# ML estimates for known or invented materials (not simulated directly)

GdNiO<sub>3</sub>Rb in No. 63 | ML-r2SCAN+U and HSE06 | ε<sub>inf</sub> 3.4
orthorhombic Ir<sub>3</sub>Si<sub>4</sub>(100) with a tetragonal Ba<sub>2</sub>SnO<sub>4</sub>(001) overlayer | ML-r2SCAN+rVV10 (remark: this method failed a lab check) | work of separation per unit area 1.7 J/m^2
Sr0.5Pb0.5Hf0.75Ge0.25O3/YInO3 on SrZrO3(001) | an ML model of a dielectric-dependent hybrid + SOC (remark: this method failed a lab check) | conduction band offset ΔE<sub>c</sub> (positive if lower in Sr<sub>0.5</sub>Pb<sub>0.5</sub>Hf<sub>0.75</sub>Ge<sub>0.25</sub>O<sub>3</sub>) -0.1 eV
B<sub>2</sub>PdRh<sub>2</sub> in No. 70 | ML-r²SCAN | ħω_p 3.6 eV